Estimates, from a fitted model

ML-estimated θ_D [K]:
Eu-Ni compound Eu₂Ni 155
MgPd₁.₂₅Sb₀.₈₅Si₀.₁₅ 251
NaRu4Br3O12 321
Nb3P 377
Br1 O4 Sb1 Si1 365
CrZnHg4InTe8 144
DySn₅Ge (dysprosium tin germanide) 203
P₀.₄Mo₀.₆ 482
W₅Ge₀.₃Si₀.₇B₂ 417
P4/mmm Ta1.3Ru0.7 317
Hf-Sn compound Hf₃Sn₂ 251
La₅Ni₂As (lanthanum nickel arsenide) 173
Ta₀.₇₅Ba₀.₂₅Fe₁.₂₃Te₃ (tantalum barium iron telluride) 165
Ce₃Cd₂P₆ (cerium cadmium phosphide) (#12) 283
Gd-Sn compound GdSn 229
Cd₀.₀₉Mn₀.₉₁Te (cadmium manganese telluride) 186
Zr₂Rh₂O₇ (zirconium rhodium oxide) 532
Ir₂C₃ (iridium carbide) 384
Ba2Ti2Cu2GeO9 393
Fe1 Pt2 Sb1 200
B3 O2 S3 275
Er-Pb-Rh compound Er₂Pb₄Rh₅ 232
Mn₂SnSe₄ (manganese tin selenide) 221
Hf0.2Nb0.8 227